Likewise, Ti0.28Zr0.72O2 possesses an ML-estimated fundamental band gap of 3.84 eV.